melt-quenched amorphous gallium-germanium-selenium-sulfur (3 at.% Ga, 43 at.% Ge, 11 at.% Se and 43 at.% S) / ML-r2SCAN+D3 (remark: a learned potential made the glass) / E_form -0.22 eV per atom
LaAgTa2O7 (Imma) / ML-r2SCANh / electronic dielectric constant 4.73